Machine-learning estimates, not calculations

Calculations on a RuSi(100)/LaCuO2(11-20) stack with surrogate r2SCAN+rVV10 yield a work of separation (WoS) of 1.3 J/m2. With surrogate r2SCAN+rVV10, we obtain for a HfC(100)/TaS3(10-2) stack a work of separation (WoS) of 1.02 J/m2. Calculations on a LiTl(110)/Mg2SiO4(100) stack with surrogate r2SCAN+rVV10 (remark: this method failed a lab check: work of separation) yield a work of separation (WoS) of 1.23 J/m2. Calculations on a Cu(111)/MgS(100) stack with surrogate r2SCAN+rVV10 (remark: this method failed a lab check: work of separation) yield a work of separation (WoS) of 0.88 J/m2. With surrogate r2SCAN+rVV10, we obtain for Pnma Sb2Se3(100) on P-43m Cu3NbSe4(110) a work of separation (WoS) of 0.47 J/m2. Calculations on I41/amd Mo2N(101) on P4/nmm LaCuOSe(100) with surrogate r2SCAN+rVV10 (remark: this method failed a lab check: work of separation) yield a work of separation (WoS) of 2.9 J/m2. With surrogate r2SCAN+rVV10, we obtain for P4/mmm CuAu(110) on P21/m Ir4Si5(001) a work of separation (WoS) of 2.76 J/m2. Calculations on NiAl(110) on Si2N2O(110) (sinoite structure) with surrogate r2SCAN+rVV10 (remark: this method failed its lab check) yield an interfacial cleavage energy of 1.65 J/m2. Calculations on a TaO2(100)/CuInS2(103) stack with surrogate r2SCAN+rVV10 (remark: this method failed a lab check: work of separation) yield a work of separation (WoS) of 1.09 J/m2. With surrogate r2SCAN+rVV10, we obtain for a LaB6(111)/TiAlN2(001) [rock salt (100)] stack a work of separation (WoS) of 1.61 J/m2. Calculations on a Ba2PbO4(110)/MgI2(0001) stack with surrogate r2SCAN+rVV10 yield a work of separation (WoS) of 0.26 J/m2. Calculations on Pnma LaYO3(110) on I-42d MgSiAs2(100) with surrogate r2SCAN+rVV10 yield a work of separation (WoS) of 1.99 J/m2. Calculations on an Au(100)/HfIr3(100) stack with surrogate r2SCAN+rVV10 yield a work of separation (WoS) of 4.15 J/m2. With surrogate r2SCAN+rVV10, we obtain for an AlTi4N3(0001)/NdZn(111) stack a work of separation (WoS) of 3.23 J/m2. With surrogate r2SCAN+rVV10, we obtain for Pnma Ni2Ge(100) on Fd-3m YRh2(100) a work of separation (WoS) of 3.19 J/m2. With surrogate r2SCAN+rVV10, we obtain for a VNi3(112)/TiSb2(110) stack a work of separation (WoS) of 3.08 J/m2. Calculations on a Ge(110)/RbNdSe2(10-11) stack with surrogate r2SCAN+rVV10 yield a work of separation (WoS) of 0.71 J/m2. Calculations on a HfRu(100)/SrMg2Sb2(0001) stack with surrogate r2SCAN+rVV10 (remark: this method failed a lab check: work of separation) yield a work of separation (WoS) of 2.45 J/m2. Calculations on a cubic La(100)/SiTe2(01-11) stack with surrogate r2SCAN+rVV10 yield a work of separation (WoS) of 2.84 J/m2. With surrogate r2SCAN+rVV10, we obtain for Pm-3m HoHg(110) on I41/amd YSi2(001) a work of separation (WoS) of 2.13 J/m2. Calculations on a HfRu(100)/hexagonal CdSe(10-10) stack with surrogate r2SCAN+rVV10 (remark: this method failed a lab check: work of separation) yield a work of separation (WoS) of 1.91 J/m2. With surrogate r2SCAN+rVV10, we obtain for CuAl2-structured W2B(101) covered by Al(111) (remark: this method has passed no lab check, and failed one on pairs that react) an interfacial cleavage energy of 3.95 J/m2. With surrogate r2SCAN+rVV10, we obtain for a NbSe2(0001)/Na3Sb(0001) stack (remark: this method failed a lab check: work of separation) a work of separation (WoS) of 0.76 J/m2. With surrogate r2SCAN+rVV10, we obtain for P-3m1 SrMg2Bi2(10-11) on Cmce BaSiN2(010) a work of separation (WoS) of 0.63 J/m2.